* tetragonal Sr4P2O (001) on cubic GaN (100): ML-r2SCAN+rVV10 with HSE06 band edges valence band offset of the film with respect to the substrate 1.13 eV
* cubic RbBr (100) on monoclinic BiSe2 (100): ML-r2SCAN+rVV10 with HSE06 band edges valence band offset of the film with respect to the substrate -1.69 eV
* rock-salt MgO (100) on orthorhombic Sb2S3 (101), lattice match 2: ML-r2SCAN+rVV10 with HSE06 band edges valence band offset of the film with respect to the substrate -0.40 eV
* tetragonal GeO2 (100) on tetragonal CuGaS2 (110): ML-r2SCAN+rVV10 with HSE06 band edges valence band offset of the film with respect to the substrate -3.03 eV
* trigonal MgBe2N2 (0001) on monoclinic BiO2 (001), lattice match 2: ML-r2SCAN+rVV10 with HSE06 band edges valence band offset of the film with respect to the substrate 1.51 eV
* tetragonal SnO2 (100) on orthorhombic LaInO3 (001): ML-r2SCAN+rVV10 with HSE06 band edges valence band offset of the film with respect to the substrate -0.27 eV
* C2/m Gd3BiO3(20-1) on R-3m KLuS2(0001): ML-r2SCAN+rVV10 with HSE06 band edges (remark: 4f levels left out) valence band offset of the film with respect to the substrate 1.25 eV
* trigonal SnS2 (0001) on antifluorite Mg2Si (111): ML-r2SCAN+rVV10 with HSE06 band edges valence band offset of the film with respect to the substrate -1.80 eV